Output of a DFT surrogate for materials that may not exist (not simulated directly).

Calculations on hexagonal BaZrS3 (space group P6_3/mmc) with ML-r2SCAN yield an average volume per atom of 26 Å³/atom.
Calculations on hexagonal EuNiGe (space group P-6m2) with ML-r2SCAN yield an average volume per atom of 21 Å³/atom.
With ML-r2SCAN, we obtain for tetragonal Pd4Zn2GaSn (space group P4/mmm) an average volume per atom of 15 Å³/atom.
With ML-r2SCAN, we obtain for monoclinic Ca2AuZnN (space group P2_1/m) an average volume per atom of 20 Å³/atom.
Calculations on monoclinic Li6TiSn7Pd2 (space group P2/m) with ML-r2SCAN yield an average volume per atom of 20 Å³/atom.
Calculations on LiLuZrW4O16 (space group Pmma) with ML-r2SCAN yield an average volume per atom of 14 Å³/atom.
With ML-r2SCAN, we obtain for hexagonal TiCrAlC (space group P6_3mc) an average volume per atom of 13 Å³/atom.
Calculations on hexagonal CaScMo2C3 (space group P6_3/mmc) with ML-r2SCAN yield an average volume per atom of 13 Å³/atom.